Estimated by a model fitted to DFT

Formula  Symmetry  Case  Theory  Remark  Result
cubic BAs  F-43m, No. 216  chromium–hydrogen defect pair (Cr_i–H_i)  ML-predicted HSE  shallow levels aren't counted  transition level ε(0/+1) measured down from the CBM 1.43 eV
alpha-quartz SiO2  P3221, No. 154  gallium–selenium defect pair (Ga_Si–Se_O)  surrogate HSE  shallow levels aren't counted  transition level ε(+1/+3) measured from the VBM 0.91 eV
bixbyite In2O3  Ia-3  Mo on In's site next to interstitial Fe  ML-HSE  -  pair binding energy (positive means attraction) for Mo_In (q = +2) + Fe_i (q = +1) → (Mo_In–Fe_i) (q = +3) -0.52 eV
hexagonal GaN  -  calcium–scandium defect pair (Ca_Ga–Sc_Ga)  ML-predicted HSE  shallow levels aren't counted  transition level ε(-1/0) measured from the VBM 0.52 eV
wurtzite ZnO  -  vacancy–fluorine defect pair (Va_Zn–F_i)  ML-estimated HSE  -  pair binding energy (positive means attraction) for neutral defects 2.05 eV
zinc-blende InP  F-43m, No. 216  arsenic–cadmium defect pair (As_In–Cd_In)  surrogate HSE  -  pair binding energy (positive means attraction) for As_In (q = +1) + Cd_In (q = -1) → (As_In–Cd_In) (q = 0) 0.37 eV
rock-salt MgO  -  silver hopping between interstitial positions, charge state 0  ML-estimated r²SCAN  -  migration barrier 0.25 eV
monoclinic HfO2  P21/c  I on O's site next to P on O's site  ML-estimated HSE  shallow levels aren't counted  transition level ε(+6/+8) measured from the VBM 0.99 eV
diamond cubic Si  -  palladium–lithium defect pair (Pd_Si–Li_i)  ML-predicted HSE  -  pair binding energy (positive means attraction) for Pd_Si (q = -1) + Li_i (q = +1) → (Pd_Si–Li_i) (q = 0) 0.68 eV
beta-Si3N4  -  silver–zinc defect pair (Ag_Si–Zn_Si)  estimated HSE  shallow levels aren't counted  transition level ε(-4/-3) measured down from the CBM 2.83 eV
HfSiO4  I41/amd, No. 141  carbon–silicon defect pair (C_Hf–Si_Hf)  ML-estimated HSE  -  pair binding energy (positive means attraction) for C_Hf (q = -2) + Si_Hf (q = -1) → (C_Hf–Si_Hf) (q = -3) 1.01 eV
beta-Ga2O3  C2/m, No. 12  indium–carbon defect pair (In_Ga–C_i)  ML-estimated HSE  -  pair binding energy (positive means attraction) for Fermi level at the host's own trapped hole's level -0.04 eV
CuAu-type In0.5Ga0.5As  -  manganese–zinc defect pair (Mn_In–Zn_In), atomically ordered alloy  ML-HSE  -  pair binding energy (positive means attraction) for neutral defects 0.01 eV
wurtzite BeO  -  tungsten hopping between interstitial positions, charge state 0  ML-r²SCAN  -  migration barrier 1.6 eV
zircon-type ZrSiO4  -  lanthanum hopping between interstitial positions, charge state +3  ML-HSE  -  migration barrier 1.42 eV
wurtzite AlN  P63mc  interstitial C next to interstitial N  estimated HSE  shallow levels aren't counted  transition level ε(-1/0) measured from the VBM 3.26 eV
4H-SiC  P63mc  As on Si's site next to Ta on Si's site  estimated HSE  -  pair binding energy (positive means attraction) for n-type limit, E_F = E_c 0.52 eV
h-BN  -  aluminum–germanium defect pair (Al_B–Ge_B)  estimated HSE  shallow levels aren't counted  transition level ε(-1/+1) measured down from the CBM 2.33 eV
α-Al2O3  R-3c  S on O's site next to interstitial C  surrogate HSE  -  pair binding energy (positive means attraction) for p-type limit, E_F = E_v -2.75 eV
fluorite-type CaF2  -  strontium hopping between interstitial positions, charge state +2  ML-estimated HSE  -  migration barrier 2.37 eV
diamond-cubic Ge  Fd-3m  C on Ge's site next to interstitial Ge  ML-estimated HSE  -  pair binding energy (positive means attraction) for C_Ge (q = 0) + Ge_i (q = +2) → (C_Ge–Ge_i) (q = +2) 0.84 eV
hexagonal La2O3  P-3m1  P on O's site next to Zr on La's site  ML-estimated HSE  -  pair binding energy (positive means attraction) for neutral defects 2.96 eV
zinc-blende GaAs  -  fluorine–tungsten defect pair (F_As–W_Ga)  ML-estimated HSE  -  pair binding energy (positive means attraction) for E_F = E_v + E_g/2 1.29 eV
tungstenite (WS2)  P63/mmc, No. 194  oxygen–zinc defect pair (O_S–Zn_W)  surrogate HSE  -  pair binding energy (positive means attraction) for O_S (q = 0) + Zn_W (q = 0) → (O_S–Zn_W) (q = 0) 0.38 eV
α-quartz GeO2  -  tin–sodium defect pair (Sn_Ge–Na_i)  surrogate HSE  -  pair binding energy (positive means attraction) for neutral defects 0.59 eV
monoclinic ZrO2  -  barium–phosphorus defect pair (Ba_Zr–P_Zr)  ML-predicted HSE  shallow levels aren't counted  transition level ε(+1/+2) measured from the VBM 0.5 eV
zinc-blende CdTe  -  titanium–manganese defect pair (Ti_Cd–Mn_i)  ML-estimated HSE  shallow levels aren't counted  transition level ε(+2/+3) measured down from the CBM 1.2 eV
InGaZnO4 (indium gallium zinc oxide)  P2/m, No. 10  silicon–oxygen defect pair (Si_In–O_i), atomically ordered alloy  surrogate HSE  -  pair binding energy (positive means attraction) for p-type limit, E_F = E_v 0.12 eV
C-type Sc2O3  -  arsenic–lutetium defect pair (As_Sc–Lu_Sc)  ML-HSE  shallow levels aren't counted  transition level ε(-2/0) measured down from the CBM 1.2 eV
ordered Hf0.5Zr0.5O2  Pc, No. 7  germanium–lanthanum defect pair (Ge_Zr–La_Hf), atomically ordered alloy  ML-HSE  -  pair binding energy (positive means attraction) for Ge_Zr (q = -2) + La_Hf (q = -1) → (Ge_Zr–La_Hf) (q = -3) -0.02 eV
rhombohedral YOF  -  antimony hopping between interstitial positions, charge state -1  ML-estimated r²SCAN  -  migration barrier 1.2 eV
cubic CeO2  -  tin–zirconium defect pair (Sn_Ce–Zr_Ce)  estimated HSE  -  pair binding energy (positive means attraction) for neutral defects 0.21 eV